Estimated by a model fitted to DFT

According to ML-predicted r2SCAN+rVV10, I41md NbP(001) on P42/mnm FeF2(001) (remark: this method failed a lab check: work of separation) has a work of separation (WoS) of 2.55 J/m2.
According to ML-predicted r2SCAN+rVV10, tetragonal Ti2N(210) on a hexagonal MoTe2(0001) substrate (remark: this method failed a lab check: work of separation) has a work of separation (WoS) of 1.51 J/m2.
At the ML-predicted r2SCAN+rVV10 level, cubic FeSi(110) on a cubic BaF2(110) substrate shows a work of separation (WoS) of 0.67 J/m2.
According to ML-predicted r2SCAN+rVV10, hexagonal Ru(10-11) on a hexagonal Li3P(0001) substrate (remark: this method failed a lab check: work of separation) has a work of separation (WoS) of 1.98 J/m2.